Estimates, from a fitted model

For each compound: ML-estimated hardness [GPa]; ML-estimated bulk modulus [GPa]
AuSi [P4/mmm] = 3.36 115
Pb2Sr = 0.90 33.8
AlGe [Pnma] = 4.18 70
dimagnesium carbide (Mg2C) [Fm-3m] = 8.4 98
CCs4 = 0.55 8.0
Ti0.91Ta0.09 = 2.93 107
Mn2.66Pd0.1Rh4.9B2 = 6.3 212
Nb2As0.1CP0.9 = 7.9 232
Sr3Sc3Mo2N9 = 8.6 105
Be4ErRh = 10.3 138
Al2O18Sn6Zn3 = 9.6 180
Ag2As = 1.10 83
Ca0.7448Yb0.1862Mg2.061Al0.008 = 1.96 32.5
TeW2 = 4.11 80
FeBi = 2.18 58
NiPbS3 = 1.99 45.1